Mn4SrO8 (No. 166)
functional: ML-HSE06, on the structure from r²SCAN+U
ε∞: 4.42

Ti15Ni8SiO40 (No. 8)
functional: ML-r2SCAN meta-GGA
ε∞ (r2SCAN): 5.45

In4Cd3Ge2S11 (No. 15)
functional: ML-HSE06, on the structure from r²SCAN+rVV10
ε∞: 7.24

AgBaSb (No. 109)
functional: ML-r²SCAN and r²SCAN+rVV10
ε∞: 13.2